# Values estimated by a neural network

When Cs4OAt2 in Pbam is calculated with ML-r2SCAN+rVV10, the estimated minimum vertical gap between the valence and conduction bands is 1.89 eV.
When Ta2Ni3S8 in #55 is calculated with ML-r2SCAN, the estimated minimum vertical gap between the valence and conduction bands is 0.66 eV.
We ran ML-GW (G0W0 from r2SCAN) on In4Ge3O12 in #1 and found that its estimated minimum vertical gap between the valence and conduction bands is 3.79 eV.
We ran ML-HSE06 on CuAlCl2Br2 in #5 and found that its estimated minimum vertical gap between the valence and conduction bands is 4.33 eV.
When Sr6Ca3Sn2Se9S2 in P-1 is calculated with ML-HSE06, the estimated minimum vertical gap between the valence and conduction bands is 2.23 eV.
When MgTc2O4 in #141 is calculated with ML-HSE06, the estimated minimum vertical gap between the valence and conduction bands is 2.09 eV.
We ran ML-r2SCAN on CuMg2SnS4 in #31 and found that its estimated minimum vertical gap between the valence and conduction bands is 0.65 eV.
We ran ML-HSE06 on CsNaBe2F6 in C2/c and found that its estimated minimum vertical gap between the valence and conduction bands is 9.31 eV.
We ran ML-HSE06 on MgCu4Ni7O12 in #4 and found that its estimated minimum vertical gap between the valence and conduction bands is 3.25 eV.
When zinc hexafluorozirconate in #225 is calculated with ML-PBE0, the estimated minimum vertical gap between the valence and conduction bands is 9.18 eV.
We ran ML-HSE06 on C18H16FNO2S2 in #2 and found that its estimated minimum vertical gap between the valence and conduction bands is 3.67 eV.
We ran ML-r2SCAN+rVV10 on Ca9LaAlGeBi4S4 in Pm and found that its estimated minimum vertical gap between the valence and conduction bands is 0.68 eV.
When SrMn(SO4)2 in P-3 is calculated with ML-r2SCAN+U, the estimated minimum vertical gap between the valence and conduction bands is 5.38 eV.
We ran ML-HSE06 on Li3TbY2O6 in #7 (remark: 4f levels left out) and found that its estimated minimum vertical gap between the valence and conduction bands is 6.14 eV.
When K3Ta2MoS9 in C2/m is calculated with ML-HSE06, the estimated minimum vertical gap between the valence and conduction bands is 0.90 eV.
When Ba4Sc3TaO11 in #5 is calculated with ML-GW (G0W0 from r2SCAN), the estimated minimum vertical gap between the valence and conduction bands is 5.31 eV.